These calculated values have been blurred a little, so none is exact

| Crystal | System | Theory | Remark | Result |
|---|---|---|---|---|
| m-HfO2 | single Ti atom replacing Hf in the first coordination shell of substitutional Al on the Hf site | approximate HSE06 | - | position of the -1/-2 level above the VBM 4.37 eV |
| 4H-SiC | nearest-neighbor pair of an O_i interstitial and a Sc_Si substitution | approximate HSE06 | - | transition level above valence band (0/-1) 1.26 eV |
| α-quartz SiO2 | C at an O site paired with Ge on the Si site | approximate HSE06 | C_O–Ge_Si(+2) has rearranged away from the named sites; C_O–Ge_Si can rearrange into a lower defect | position of the +2/0 level above the VBM 2.73 eV |